README: all listed values are machine-learned estimates of what the stated method would give and should not be cited as calculations or measurements. Some random noise has been added.

If ML-predicted HSE06 is used for the W_i defect bound to the Zn4V complex in diamond-cubic Ge (Fd-3m), the resulting sequential binding energy (energy with which the preformed neutral cluster holds one further neutral interstitial) is 2.5 eV.
According to ML-predicted HSE06, the association energy (energy cost of separating the pair) for neutral pair from neutral constituents for a vacancy on the S sublattice complexed with a vanadium-for-Mo substitution in 2H-MoS2 (No. 194) equals about 0.97 eV.
Within ML-predicted r2SCAN, the interfacial segregation energy for an interface between NbAu$_{2}$ and Si (001) containing the C-on-Si substitution (remark: an idealized interface) comes to -0.8 eV.
For interstitial Pd next to interstitial Ti in zinc-blende CdTe (F-43m), the ML-predicted HSE06 association energy (energy released on pairing) for neutral pair from neutral constituents is about 1.6 eV.
ML-predicted r2SCAN relaxed separation energy per unit area for the Ca (111)/C-terminated tungsten carbide-structured WC (0001) junction incorporating 8.4e14 atoms/cm² of Cl (remark: not checked against measurements): about 4.24 J/m2.
At the ML-predicted r2SCAN+rVV10 level, the relaxed work of separation (impurity left on the energetically preferred surface) for Ag (111) deposited over 6.2 Cr atoms per square nanometre on pseudobrookite-structured Ta$_{3}$N$_{5}$ (110) (remark: this method failed its lab check) is 1.78 J/m2.
What does ML-predicted HSE06 give for the E_bind (positive = bound) for neutral defects of a tin–arsenic defect pair (Sn_La–As_O) in hexagonal La2O3 (P-3m1, #164)? 4.28 eV.
Density functional theory with ML-predicted r2SCAN puts the film-substrate work of separation (including relaxation, with the impurity remaining on the surface where it is more stable) for the Co (0001)/ζ-Fe2N-structured Mo$_{2}$C (101) boundary decorated with 0.39 ML of C (remark: not checked against measurements) at 4.1 J/m2.
The table lists the ML-predicted r2SCAN bulk-to-interface transfer energy (dopant energy at the best interface site minus that in the semiconductor) for the ZrGe$_{2}$ (C49)/SiGe (001) interface with a substitutional In atom (remark: an idealized interface) as -1.18 eV.
For the Eb (neutral pair from neutral constituents, energy released on pairing) for a nearest-neighbor Co_B–Cr_B pair in cubic BAs (F-43m), the ML-predicted HSE06 value is 1.1 eV.
[ML-predicted HSE06] The pair dissociation energy (energy needed to split the neutral pair into isolated neutral defects) for the In-on-W substitution adjacent to one Sb atom in place of a host Se atom in monolayer WSe$_{2}$ is about 0.67 eV.
ML-predicted r2SCAN predicts the segregation energy (final minus initial energy as the dopant leaves the semiconductor interior for the best interface site) for an interface between Pd$_{5}$In$_{3}$ and Si (111) containing P on a host lattice site (remark: an idealized interface) to be -0.9 eV.
